Surrogate-model predictions

At the ML-estimated r2SCAN+rVV10 level, Im-3m Mo(110) on Pm-3m PaIr3(100) shows a work of separation per unit area of 5.4 J/m².
According to ML-estimated r2SCAN+rVV10, Mn2Au (110) [I4/mmm] grown on YSe (100) [Fm-3m] has a work of separation per unit area of 1.41 J/m².
At the ML-estimated r2SCAN+rVV10 level, TaSe3 (10-2) [P2_1/m] grown on CrO2 (101) [P4_2/mnm] shows a work of separation per unit area of 0.76 J/m².
At the ML-estimated r2SCAN+rVV10 level, Sr (10-10) [P6_3/mmc] grown on SnSe (100) [Pnma] (remark: this method failed a lab check: work of separation) shows a work of separation per unit area of 0.97 J/m².
At the ML-estimated r2SCAN+rVV10 level, Nb3Au (100) [Pm-3n] grown on HoMg (110) [Pm-3m] shows a work of separation per unit area of 3.02 J/m².
At the ML-estimated r2SCAN+rVV10 level, CaSnO3 (100) [Pnma] grown on ZrOS (110) [P2_13] shows a work of separation per unit area of 1.95 J/m².
At the ML-estimated r2SCAN+rVV10 level, AlGaAs2 (100) [P-4m2] [zincblende (110)] grown on BaSnO3 (110) [Pm-3m] shows a work of separation per unit area of 1.95 J/m².
According to ML-estimated r2SCAN+rVV10, YbIn (110) [Pm-3m] grown on Pm (0001) [P6_3/mmc] has a work of separation per unit area of 1.99 J/m².